Machine-learning estimates, not calculations

| Compound | Space group | System | Method | Result |
|---|---|---|---|---|
| wurtzite gallium nitride | No. 186 | W(Ga)-B(Ga) complex | ML-HSE06 hybrid DFT | binding energy E_b (positive = bound) for p-type limit, E_F = E_v 0.26 eV |
| silicon-I | - | Naᵢ-Mnᵢ complex | ML-estimated HSE06 hybrid DFT | binding energy E_b (positive = bound) for Mnᵢ⁰ + Naᵢ⁺¹ + e⁻ → (Mnᵢ–Naᵢ)⁰ 0.35 eV |
| rutile TiO2 | P42/mnm | Ca on Ti's site next to F on O's site | estimated HSE06 hybrid DFT | binding energy E_b (positive = bound) for Fermi level at the host's own trapped hole's level 0.36 eV |
| CuAu-I ordered In₀.₅Ga₀.₅As | - | Si(In)-Mg(In) complex, compositionally ordered alloy | ML-predicted HSE06 hybrid DFT | binding energy E_b (positive = bound) for E_F = E_v + E_g/2 0.27 eV |
| α-alumina | - | P(Al)-In(Al) complex | surrogate HSE06 hybrid DFT | binding energy E_b (positive = bound) for n-type limit, E_F = E_c -0.01 eV |
| ordered Hf₀.₅Zr₀.₅O₂ | No. 7 | Lu(Zr)-Al(Zr) complex, compositionally ordered alloy | ML-HSE06 hybrid DFT | binding energy E_b (positive = bound) for Fermi level at the host's own trapped hole's level 1.14 eV |
| 4H-silicon carbide | - | Pd(C)-Cl(C) complex | estimated HSE06 hybrid DFT | binding energy E_b (positive = bound) for Cl(C)⁺² + Pd(C)⁰ → (Cl(C)–Pd(C))⁺² 1.3 eV |
| carbon (C) | No. 227 | Ge(C)-Ga(C) complex | ML-estimated HSE06 hybrid DFT | binding energy E_b (positive = bound) for Ga(C)⁺¹ + Ge(C)⁰ → (Ga(C)–Ge(C))⁺¹ 1.36 eV |
| β-Ga2O3 | C2/m | Zn on Ga's site next to interstitial N | ML-HSE06 hybrid DFT | binding energy E_b (positive = bound) for neutral pair from neutral constituents 2.15 eV |
| beta-silicon nitride | No. 176 | Ti(Si)-Ga(N) complex | surrogate HSE06 hybrid DFT | binding energy E_b (positive = bound) for Ga(N)⁻² + Ti(Si)⁻² → (Ga(N)–Ti(Si))⁻⁴ -0.87 eV |
| rhombohedral lanthanum aluminate | - | Oᵢ-Cl(O) complex | ML-estimated HSE06 hybrid DFT | binding energy E_b (positive = bound) for E_F = E_v + E_g/2 0.11 eV |
| cubic gallium arsenide | - | Ti(Ga)-Mg(Ga) complex | ML-HSE06 hybrid DFT | binding energy E_b (positive = bound) for Mg(Ga)⁻¹ + Ti(Ga)⁰ → (Mg(Ga)–Ti(Ga))⁻¹ 0.04 eV |
| sinoite (disilicon dinitride oxide) | - | P(Si)-C(O) complex | surrogate HSE06 hybrid DFT | binding energy E_b (positive = bound) for n-type limit, E_F = E_c -1.37 eV |
| hexagonal La2O3 | P-3m1 | As on O's site next to Y on La's site | ML-estimated HSE06 hybrid DFT | binding energy E_b (positive = bound) for As(O)⁺³ + Y(La)⁰ → (As(O)–Y(La))⁺³ 0.59 eV |
| polar orthorhombic hafnium oxide | No. 29 | Be(Hf)-As(Hf) complex | ML-estimated HSE06 hybrid DFT | binding energy E_b (positive = bound) for As(Hf)⁻³ + Be(Hf)⁻² → (As(Hf)–Be(Hf))⁻⁵ -0.22 eV |
| α-quartz silica | - | Beᵢ-As(O) complex | ML-estimated HSE06 hybrid DFT | binding energy E_b (positive = bound) for As(O)⁺¹ + Beᵢ⁺² → (As(O)–Beᵢ)⁺³ -1.03 eV |
| rutile tin dioxide | - | S(O)-I(O) complex | ML-predicted HSE06 hybrid DFT | binding energy E_b (positive = bound) for I(O)⁺¹ + S(O)⁰ → (I(O)–S(O))⁺¹ 0.4 eV |
| rutile GeO2 | P42/mnm | Fe on Ge's site next to interstitial Cu | ML-predicted HSE06 hybrid DFT | binding energy E_b (positive = bound) for Fe(Ge)⁺¹ + Cuᵢ⁺² → (Fe(Ge)–Cuᵢ)⁺³ 0.03 eV |
| wurtzite aluminum nitride | No. 186 | V(Al)-La(Al) complex | estimated HSE06 hybrid DFT | binding energy E_b (positive = bound) for La(Al)⁰ + V(Al)⁻¹ → (La(Al)–V(Al))⁻¹ 1.08 eV |
| IGZO (InGaZnO₄) | No. 10 | Nᵢ-Al(In) complex, compositionally ordered alloy | ML-HSE06 hybrid DFT | binding energy E_b (positive = bound) for Al(In)⁰ + Nᵢ⁺³ → (Al(In)–Nᵢ)⁺³ 0.87 eV |
| monoclinic ZrO2 | P21/c | Al on Zr's site next to Si on Zr's site | surrogate HSE06 hybrid DFT | binding energy E_b (positive = bound) for Al(Zr)⁻¹ + Si(Zr)⁰ → (Al(Zr)–Si(Zr))⁻¹ 0.68 eV |
| 2H-molybdenum disulfide | No. 194 | V(S)-Sr(Mo) complex | ML-predicted HSE06 hybrid DFT | binding energy E_b (positive = bound) for p-type limit, E_F = E_v 1.6 eV |
| fluorite calcium fluoride | - | Liᵢ-O(F) complex | ML-estimated HSE06 hybrid DFT | binding energy E_b (positive = bound) for O(F)⁰ + Liᵢ⁺¹ → (O(F)–Liᵢ)⁺¹ 0.22 eV |
| bixbyite indium oxide | No. 206 | W(In)-Lu(In) complex | surrogate HSE06 hybrid DFT | binding energy E_b (positive = bound) for neutral pair from neutral constituents 0.1 eV |